{"formula": "Sc(10-10)/monolayer TiS₃", "xc": "ML-r2SCAN+rVV10", "unrelaxed work of separation W_sep [J/m2]": 6.64}
{"formula": "monolayer TiS3 on PtTe", "xc": "ML-r2SCAN+rVV10", "unrelaxed work of separation W_sep [J/m2]": 0.34}
{"formula": "monolayer WSe2 on Nb2CS2", "xc": "ML-r2SCAN+rVV10", "unrelaxed work of separation W_sep [J/m2]": 0.36}
{"formula": "Pb(110)/monolayer Bi₂Se₃", "xc": "ML-r2SCAN+rVV10", "unrelaxed work of separation W_sep [J/m2]": 0.47}
{"formula": "Ag(111)/monolayer Sb₂Te₃", "xc": "ML-r2SCAN+rVV10", "unrelaxed work of separation W_sep [J/m2]": 0.83}
{"formula": "VSe₂/monolayer phosphorene", "xc": "ML-r2SCAN+rVV10", "unrelaxed work of separation W_sep [J/m2]": 0.32}
{"formula": "Pd(100)/monolayer WSSe (S side down)", "xc": "ML-r2SCAN+rVV10", "unrelaxed work of separation W_sep [J/m2]": 1.50}
{"formula": "NbN(100)/monolayer ZrS₃", "xc": "ML-r2SCAN+rVV10", "unrelaxed work of separation W_sep [J/m2]": 2.65}
{"formula": "monolayer BiOCl on Au(100)", "xc": "ML-r2SCAN+rVV10", "unrelaxed work of separation W_sep [J/m2]": 0.40}
{"formula": "monolayer Sb2Te3 on As(0001)", "xc": "ML-r2SCAN+rVV10", "unrelaxed work of separation W_sep [J/m2]": 0.29}
{"formula": "monolayer BiOBr on Pb(100)", "xc": "ML-r2SCAN+rVV10", "unrelaxed work of separation W_sep [J/m2]": 0.27}
{"formula": "monolayer WSe2 on PtTe", "xc": "ML-r2SCAN+rVV10", "unrelaxed work of separation W_sep [J/m2]": 0.33}